Learned estimates of DFT results for known or invented materials:

ML-DFT-r2SCAN predicts that intermetallic La$_5$InZn$_4$ in P4/mmm has a v$_m$ of 2.2 km/s. ML-DFT-r2SCAN gives Au2YSi6 in P6/mmm a v$_m$ of 2.8 km/s. ML-r2SCAN+rVV10 predicts that IrTa2S6 in P-1 has a v$_m$ of 2.2 km/s. ML-DFT-r2SCAN gives Ge(AsO3)2 in P21/c a v$_m$ of 3.2 km/s. ML-DFT-r2SCAN gives Ge2 Hf1 Te2 V3 in C2 a v$_m$ of 2.9 km/s. ML-DFT-r2SCAN predicts that Al2 Co1 Cu2 Ir1 Ti2 in P$\bar{4}$m2 has a v$_m$ of 3.4 km/s. ML-DFT-r2SCAN predicts that ZnZr2Pt in Immm has a v$_m$ of 2.5 km/s. ML-DFT-r2SCAN gives intermetallic Al$_{16}$Zn$_3$FeAg$_4$ in Cmcm a v$_m$ of 3.4 km/s. ML-DFT-r2SCAN predicts that intermetallic BaYMg$_{17}$ in R3m has a v$_m$ of 3.9 km/s. ML-DFT-r2SCAN gives sodium tantalum carbide (Na$_2$Ta$_5$C$_6$) in C2/m a v$_m$ of 3.4 km/s. ML-DFT-r2SCAN predicts that As6 Ga1 Nb3 O24 in R3 has a v$_m$ of 3.3 km/s. ML-DFT-r2SCAN gives Mg15Ag in C2221 a v$_m$ of 3.5 km/s. ML-DFT-r2SCAN predicts that Au1 Ga2 N3 Rh8 Sn6 in P4/mbm has a v$_m$ of 2.5 km/s. ML-DFT-r2SCAN gives intermetallic CaMg$_8$Ir$_4$ in I4/mmm a v$_m$ of 2.7 km/s. ML-DFT-r2SCAN predicts that intermetallic Sc$_4$Ir$_3$In in R$\bar{3}$m has a v$_m$ of 2.5 km/s. ML-r2SCAN+rVV10 gives Bi1 Se16 Te8 Y3 in R$\bar{3}$ a v$_m$ of 1.5 km/s. ML-r2SCAN+rVV10 gives SrLaCuTe3 in P-1 a v$_m$ of 1.9 km/s. ML-DFT-r2SCAN predicts that erbium manganese germanide (ErMn$_6$Ge$_6$) in P6/mmm has a v$_m$ of 3.8 km/s. ML-DFT-r2SCAN predicts that calcium nickel indium silicide (Ca$_3$NiIn$_3$Si$_2$) in P$\bar{6}$2m has a v$_m$ of 3.4 km/s. ML-DFT-r2SCAN gives intermetallic Nb$_3$Zr$_3$IrBa$_2$ in P$\bar{4}$2m a v$_m$ of 2.1 km/s. ML-DFT-r2SCAN predicts that intermetallic Al$_2$InNi$_3$Bi in P2/m has a v$_m$ of 2.6 km/s. ML-DFT-r2SCAN gives intermetallic YCaIn$_6$ in P4/mmm a v$_m$ of 2.2 km/s. ML-DFT-r2SCAN predicts that Cu2 Ge1 Hg1 O1 S3 in Cm has a v$_m$ of 2.4 km/s. ML-DFT-r2SCAN gives calcium scandium selenide (CaSc$_5$Se$_6$) in C2/m a v$_m$ of 3.4 km/s.